Estimates for ideal, clean interfaces

At the ML-r2SCAN+rVV10 level, PrBr3 (10-11) (P63/m) with a BaSnO3 (100) (Pm-3m) overlayer shows an interface separation energy of 0.75 J m-2.
According to ML-r2SCAN+rVV10, Fm-3m ZrO2(111) on Pnma BaBr2(001) has an interface separation energy of 0.58 J m-2.
At the ML-r2SCAN+rVV10 level, HfB2 (0001) (P6/mmm) with a WSi2 (001) (I4/mmm) overlayer shows an interface separation energy of 4.97 J m-2.
At the ML-r2SCAN+rVV10 level, Ba3Nb2O8 (01-12) (R-3m) with a Cs2O (10-14) (R-3m) overlayer shows an interface separation energy of 0.8 J m-2.
At the ML-r2SCAN+rVV10 level, Pbam Ru5Si3(110) on Fd-3m Si(100) (remark: this method failed a lab check: work of separation) shows an interface separation energy of 4.09 J m-2.
At the ML-r2SCAN+rVV10 level, ScNiSb (110) (F-43m) with a Zn (0001) (P63/mmc) overlayer (remark: this method failed a lab check: work of separation) shows an interface separation energy of 1.5 J m-2.
According to ML-r2SCAN+rVV10, Fm-3m CdF2(110) on Fm-3m Li2Se(111) has an interface separation energy of 1.2 J m-2.
At the ML-r2SCAN+rVV10 level, LaGa2 (10-12) (P6/mmm) with a CuAl (001) (C2/m) overlayer shows an interface separation energy of 2.48 J m-2.
According to ML-r2SCAN+rVV10, TaGe2 (0001) (P6222) with a Pd2Si (0001) (P-62m) overlayer has an interface separation energy of 2.9 J m-2.
According to ML-r2SCAN+rVV10, CsAgO (101) (I4/m) with a NbP (101) (I41md) overlayer (remark: this method failed a lab check: work of separation) has an interface separation energy of 1.38 J m-2.
At the ML-r2SCAN+rVV10 level, Cu2CdSnS4 (103) (I-42m) with a Ti3O (10-11) (P-31c) overlayer (remark: this method failed a lab check: work of separation) shows an interface separation energy of 3.38 J m-2.
At the ML-r2SCAN+rVV10 level, Tl (0001) (P63/mmc) with a ThSe (100) (Fm-3m) overlayer shows an interface separation energy of 0.96 J m-2.
According to ML-r2SCAN+rVV10, Ag2BaS2 (0001) (P-3m1) with a Co (0001) (P63/mmc) overlayer (remark: this method failed a lab check: work of separation) has an interface separation energy of 1.09 J m-2.
According to ML-r2SCAN+rVV10, CsHgF3 (100) (Pm-3m) with a Ti (10-10) (P63/mmc) overlayer (remark: this method failed a lab check: work of separation) has an interface separation energy of 4.82 J m-2.
At the ML-r2SCAN+rVV10 level, P6/mmm MgB2(10-10) on Cmcm Pd3S(110) shows an interface separation energy of 3.8 J m-2.
At the ML-r2SCAN+rVV10 level, Pm-3m TmTl(111) on P-3m1 CaMg2N2(0001) (remark: this method failed a lab check: work of separation) shows an interface separation energy of 1.29 J m-2.